Learned estimates of DFT results for real and hypothetical materials (not first-principles results).

## NaTaO3–KxNa1−xNbO3 (x = 0.5) heterointerface, coherently strained to (001)-oriented GdScO3
an ML model of a dielectric-dependent hybrid + spin-orbit coupling results
remark: this method failed a lab check
hole barrier from the first layer into the second: -0.23 eV

## KxAg1−xNbO3 (x = 0.5)–PbTiO3 heterointerface, coherently strained to (001)-oriented KTaO3
an ML model of a dielectric-dependent hybrid + spin-orbit coupling results
remark: this method failed a lab check
hole barrier from the first layer into the second: -0.72 eV

## β-Al1.25In0.25Ga0.5O3–β-Al0.5In0.25Ga1.25O3 heterointerface, coherently strained to (010)-oriented β-Al0.75Ga1.25O3
an ML model of a dielectric-dependent hybrid + spin-orbit coupling results
remark: this method failed a lab check
hole barrier from the first layer into the second: -0.26 eV

## KTa0.75Sb0.25O3/LaAl0.5Sc0.5O3 on NdGaO3(001)
an ML model of a dielectric-dependent hybrid + spin-orbit coupling results
remark: this method failed a lab check
hole barrier from the first layer into the second: -0.46 eV

## K0.5Ag0.5Nb0.75Sb0.25O3–Sr0.5Pb0.5Sn0.5Ti0.5O3 heterointerface, coherently strained to (001)-oriented KNbO3
an ML model of a dielectric-dependent hybrid + spin-orbit coupling results
remark: this method failed a lab check
hole barrier from the first layer into the second: -0.72 eV

## KxAg1−xTaO3 (x = 0.5)–CaSnO3 heterointerface, coherently strained to (001)-oriented SrTiO3
an ML model of a dielectric-dependent hybrid + spin-orbit coupling results
remark: this method failed a lab check
hole barrier from the first layer into the second: 1.03 eV

## Ba0.5Pb0.5TiO3/NaTa0.5Sb0.5O3 on SrTiO3(001)
an ML model of a dielectric-dependent hybrid + spin-orbit coupling results
remark: this method failed a lab check
hole barrier from the first layer into the second: 1.70 eV

## Sr0.5Pb0.5TiO3/Ca0.5Pb0.5SnO3 on PbTiO3(001)
an ML model of a dielectric-dependent hybrid + spin-orbit coupling results
remark: this method failed a lab check
hole barrier from the first layer into the second: 0.27 eV

## SrSnO3–CaHfO3 heterointerface, coherently strained to (001)-oriented NaNbO3
an ML model of a dielectric-dependent hybrid + spin-orbit coupling results
remark: this method failed a lab check
hole barrier from the first layer into the second: -0.44 eV

## LaxBi1−xScO3 (x = 0.5)–LaAlxSc1−xO3 (x = 0.25) heterointerface, coherently strained to (001)-oriented SrTiO3
an ML model of a dielectric-dependent hybrid + spin-orbit coupling results
remark: this method failed a lab check
hole barrier from the first layer into the second: 0.92 eV

## β-AlxIn1−xGaO3 (x = 0.75)–β-AlGaO3 heterointerface, coherently strained to (001)-oriented β-Al0.25Ga1.75O3
an ML model of a dielectric-dependent hybrid + spin-orbit coupling results
remark: this method failed a lab check
hole barrier from the first layer into the second: 0.09 eV

## β-Al0.75In0.5Ga0.75O3–β-(AlxGa1−x)2O3 (x = 0.125) heterointerface, coherently strained to (010)-oriented β-Al0.75In0.5Ga0.75O3
an ML model of a dielectric-dependent hybrid + spin-orbit coupling results
remark: this method failed a lab check
hole barrier from the first layer into the second: -0.05 eV